A fitted model's guesses (not simulated directly).

Crystal; Space group; System; Theory; Remark; Result
WMgCuO6; P42nm, No. 102; -; ML-r²SCAN+U; -; effective hole mass 2.1 m₀
(110) Ta2Hg2O7 pyrochlore surface; -; -; ML-r²SCAN+rVV10; -; valence band maximum below the vacuum level 6.2 eV
LaZrHfOx glass (La:Zr:Hf = 76:18:6); -; -; ML-DFT (r2SCAN); a learned potential made the glass; total dielectric constant (electronic + ionic) 26
RuAl(110) on a Li2SiO3(100) (lithium metasilicate type) substrate; -; -; ML-r²SCAN+rVV10; this method failed a lab check; ideal work of separation (W_sep) 0.6 J m⁻²
LaBr3 bilayer; -; -; ML-r²SCAN+rVV10; this method failed a lab check; interfacial work of separation 0.29 J m⁻²
ZnZr5B3; P3m1, No. 156; -; ML-DFT (r2SCAN); without LO-TO splitting; highest phonon wavenumber at q = 0 (without LO–TO splitting) 571 cm^-1
Hf10Ge7; P-31m, No. 162; -; ML-DFT (r2SCAN); -; intrinsic resistivity at 300 K 61 uOhm cm
Ca7MgGe4; Fm-3m; -; ML-DFT (r2SCAN); -; electronic contribution to the dielectric constant from r2SCAN 12
amorphous Fe65Hf24Ni11; -; -; ML-DFT (r2SCAN); a learned potential made the glass; ρ 10.2 g/cm^3
Ba3C4N2; P21/c, No. 14; -; ML-DFT (r2SCAN); -; ΔHf -0.5 eV per atom
P4/nmm BiOI(001) on Cmcm Sr3Sn2O7(100); -; -; ML-r²SCAN+rVV10 with HSE06 band edges; -; band offset VBM(BiOI) − VBM(Sr3Sn2O7) -1.1 eV
(110) RhRuCrSi surface; F-43m, No. 216; -; ML-DFT (r2SCAN); -; workfunction 4.7 eV
Th6Co3Si8Ni6Pd4; P-6m2, No. 187; -; ML-DFT (r2SCAN); -; bulk modulus 150 GPa
Nb2Ba2O7; Cmc21, No. 36; C_O defect; ML-hybrid DFT (HSE06); further charges may be stable; acceptor level (0/-1) above Ev 2.9 eV
Cd5Ge3O11; C2/m, No. 12; -; ML-hybrid DFT (HSE06); -; estimated bandgap 2.6 eV
CsCuGeTe3; C2221; (041) surface; ML-r²SCAN+rVV10; -; surface energy σ 0.3 J m⁻²